a-SiO$_2$/(Al,Zr)O$_x$/a-HfO$_2$ (Al:Zr = 50:50 in the interlayer)
functional: ML-r2SCAN meta-GGA
remark: a learned potential made the glass; this method failed a lab check; the HfO2 is largely crystalline
shift in threshold voltage: 0.038 V

a-SiO$_2$/(Gd,La)O$_x$/a-HfO$_2$ (Gd:La = 75:25 in the interlayer)
functional: ML-r2SCAN meta-GGA
remark: a learned potential made the glass; this method failed a lab check; the HfO2 is largely crystalline
shift in threshold voltage: -0.506 V

amorphous SiO2/HfO2 with an oxide layer of 50% La and 50% Pa
functional: ML-r2SCAN meta-GGA
remark: a learned potential made the glass; this method failed a lab check; the HfO2 is largely crystalline
shift in threshold voltage: -0.347 V

amorphous SiO2/HfO2 with an oxide layer of 75% Mg and 25% Nd
functional: ML-r2SCAN meta-GGA
remark: a learned potential made the glass; this method failed a lab check; the HfO2 is largely crystalline
shift in threshold voltage: -0.422 V

a-SiO$_2$/bismuth oxide/a-HfO$_2$ heterostructure with an interlayer cation sheet density of 3.6×10¹⁴ cm⁻²
functional: ML-r2SCAN meta-GGA
remark: a learned potential made the glass; this method failed a lab check; the HfO2 is largely crystalline
shift in threshold voltage: -0.719 V

a-SiO$_2$/(Mo,Ta)O$_x$/a-HfO$_2$ (Mo:Ta = 50:50 in the interlayer)
functional: ML-r2SCAN meta-GGA
remark: a learned potential made the glass; this method failed a lab check; the HfO2 is largely crystalline
shift in threshold voltage: -0.286 V

a-SiO$_2$/(In,Nb)O$_x$/a-HfO$_2$ (In:Nb = 75:25 in the interlayer)
functional: ML-r2SCAN meta-GGA
remark: a learned potential made the glass; this method failed a lab check; the HfO2 is largely crystalline
shift in threshold voltage: -0.121 V

amorphous SiO2/HfO2 with an oxide layer of 75% Pr and 25% Al
functional: ML-r2SCAN meta-GGA
remark: a learned potential made the glass; this method failed a lab check; the HfO2 is largely crystalline
shift in threshold voltage: -0.479 V

a-SiO$_2$/(Yb,Lu)O$_x$/a-HfO$_2$ (Yb:Lu = 75:25 in the interlayer)
functional: ML-r2SCAN meta-GGA
remark: a learned potential made the glass; this method failed a lab check; the HfO2 is largely crystalline
shift in threshold voltage: -0.262 V

amorphous SiO2/HfO2 with an oxide layer of 75% Be and 25% Pr
functional: ML-r2SCAN meta-GGA
remark: a learned potential made the glass; this method failed a lab check; the HfO2 is largely crystalline
shift in threshold voltage: -0.154 V

a-SiO$_2$/(Y,Pa)O$_x$/a-HfO$_2$ (Y:Pa = 75:25 in the interlayer)
functional: ML-r2SCAN meta-GGA
remark: a learned potential made the glass; this method failed a lab check; the HfO2 is largely crystalline
shift in threshold voltage: -0.267 V

a-SiO$_2$/(W,Sc)O$_x$/a-HfO$_2$ (W:Sc = 75:25 in the interlayer)
functional: ML-r2SCAN meta-GGA
remark: a learned potential made the glass; this method failed a lab check; the HfO2 is largely crystalline
shift in threshold voltage: -0.156 V